Surrogate-model predictions

When Fm-3m Na2S(111) on top of Fm-3m Be2C(111) is calculated with ML-r²SCAN+rVV10, the work of separation is 0.28 J/m².
When Im-3m W(100) on top of Fd-3m ZnAl2S4(100) is calculated with ML-r²SCAN+rVV10 (remark: this method failed a lab check: work of separation), the work of separation is 2.6 J/m².
We ran ML-r²SCAN+rVV10 on R32 Ni3Se2(01-12) on P213 FeSi(110) (remark: this method failed a lab check: work of separation) and found that its work of separation is 2.41 J/m².
We ran ML-r²SCAN+rVV10 on I-42m Ag2ZnSnS4(001) on top of Fm-3m KF(100) and found that its work of separation is 0.44 J/m².
We ran ML-r²SCAN+rVV10 on Pm-3m HfIr3(100) on top of I-4 Zr3Te(110) and found that its work of separation is 6.1 J/m².
We ran ML-r²SCAN+rVV10 on P-3m1 Nd2O2S(0001) on P4/nmm NdSF(001) and found that its work of separation is 0.6 J/m².
We ran ML-r²SCAN+rVV10 on P-3m1 Mg3Sb2(0001) on F-43m BeTe(110) and found that its work of separation is 0.47 J/m².
We ran ML-r²SCAN+rVV10 on P63/m Nb3S4(10-10) on F-43m InSb(100) (remark: this method failed a lab check: work of separation) and found that its work of separation is 1.24 J/m².
We ran ML-r²SCAN+rVV10 on Pm-3m ScPt3(110) on Pm-3m SrHg(111) and found that its work of separation is 2.9 J/m².
When P-6m2 MoP(10-10) on top of F-43m SiC(110) is calculated with ML-r²SCAN+rVV10 (remark: this method failed a lab check: work of separation), the work of separation is 2.79 J/m².
When R-3m Ba3Nb2O8(0001) on R-3c InF3(0001) is calculated with ML-r²SCAN+rVV10, the work of separation is 0.56 J/m².
When Pnma YScO3(001) on top of I4/mmm Sr3Ti2O7(001) is calculated with ML-r²SCAN+rVV10, the work of separation is 1.06 J/m².
When Pnma CaSnO3(010) on top of I4/mmm La2O2Te(102) is calculated with ML-r²SCAN+rVV10, the work of separation is 1.69 J/m².
When I4/mcm CoSn2(110) on top of I4_1/amd NbBO4(110) is calculated with ML-r²SCAN+rVV10 (remark: this method failed a lab check: work of separation), the work of separation is 0.96 J/m².
We ran ML-r²SCAN+rVV10 on R-3m RbSmSe2(10-14) on top of P2/c InTaO4(110) and found that its work of separation is 0.89 J/m².
We ran ML-r²SCAN+rVV10 on the Au(001)/rutile-type TiO2(100) interface (remark: this method failed a lab check: a work of adhesion's change between two substrates) and found that its work of separation is 0.5 J/m².
When P-31m Ta2N(10-10) on top of Pm-3n Nb3Sn(110) is calculated with ML-r²SCAN+rVV10, the work of separation is 5.09 J/m².
We ran ML-r²SCAN+rVV10 on I4/mcm V5Si3(101) on top of C2/m Nb2Se(100) and found that its work of separation is 2.85 J/m².
When Fm-3m MgS(100) on top of Pmn2_1 Cu2ZnSiS4(010) is calculated with ML-r²SCAN+rVV10, the work of separation is 0.36 J/m².
We ran ML-r²SCAN+rVV10 on P6_3/mmc Ru(10-11) on top of I4/mcm Ir3Si(101) and found that its work of separation is 5.4 J/m².
We ran ML-r²SCAN+rVV10 on Pm-3m Ni3Ge(100) on top of Cmcm SnSe(111) (remark: this method failed a lab check: work of separation) and found that its work of separation is 2.78 J/m².
When I4/mmm SrGa4(103) on top of P6_3/mmc Nb2AlC(0001) is calculated with ML-r²SCAN+rVV10, the work of separation is 3.28 J/m².
When Fm-3m VH2(110) on Fm-3m MgSe(100) is calculated with ML-r²SCAN+rVV10 (remark: this method failed a lab check: work of separation), the work of separation is 0.83 J/m².
We ran ML-r²SCAN+rVV10 on Na(110) on CoSi(110) (FeSi structure) (remark: this method has passed no lab check, and failed one on pairs that react) and found that its work of separation is 1.5 J/m².